crystal & symmetry & case & functional & remark & charge-state transition level (+1/0) referenced to the VBM [eV] \\
\hline
Cd2SrK2Se4 & C2/m, no. 12 & Sr-on-K antisite (Sr_K) & ML-HSE06 & further charges may be stable & 2.3 \\
PbNaB5O9 & P21/c, no. 14 & I-for-O substitution (I_O) & ML-r2SCAN with HSE06 band edges & further charges may be stable & 4.1 \\
InCuO2 & R-3m, no. 166 & Cu interstitial (Cu_i) & ML-HSE06 & further charges may be stable & 1.6 \\
Mo2O11P2 & Pnma, no. 62 & Sb-for-Mo substitution (Sb_Mo) & ML-HSE06 & further charges may be stable & 1.7 \\
ReBa2LiN4 & P21/m, no. 11 & Mo-for-Li substitution (Mo_Li) & ML-r2SCAN with HSE06 band edges & further charges may be stable & 2.6 \\
Cu2LuO3F & Pnma, no. 62 & F monovacancy (V_F) & ML-r2SCAN with HSE06 band edges & further charges may be stable & 2.1 \\
AlInN2 & Pmc21, no. 26 & Pd-for-Al substitution (Pd_Al) & ML-HSE06 & further charges may be stable & 0.9 \\
GaAgTeSe & Cc, no. 9 & Si-for-Ga substitution (Si_Ga) & ML-HSE06 & further charges may be stable & 1.3 \\
K2Bi4O11 & R-3c & Cl on O's site & ML-HSE06 & further charges may be stable & 1.9 \\
BSiO3 & P-31m, no. 162 & O monovacancy (V_O) & ML-DD-RSH-CAM & further charges may be stable & 3.6 \\
NbRhSr4O8 & Cmmm, no. 65 & N-for-O substitution (N_O) & ML-DD-RSH-CAM & further charges may be stable & 1.2 \\
HgCd2Mg6Ge3Te6S6 & C2, no. 5 & In-for-Cd substitution (In_Cd) & ML-r2SCAN with HSE06 band edges & further charges may be stable & 1.4 \\
Na2PtI6O18 & P3, no. 143 & Mg-for-Na substitution (Mg_Na) & ML-DD-RSH-CAM & further charges may be stable & 3.0 \\
ScPSe3S & P-1, no. 2 & S monovacancy (V_S) & ML-r2SCAN+rVV10 with HSE06 band edges & further charges may be stable & 0.5 \\
HfMgN2 & I41/amd, no. 141 & Te-for-N substitution (Te_N) & ML-HSE06 & further charges may be stable & 1.9 \\
Mg4Bi2O9 & P-3c1, no. 165 & Ni-for-Mg substitution (Ni_Mg) & ML-HSE06 & further charges may be stable & 1.3 \\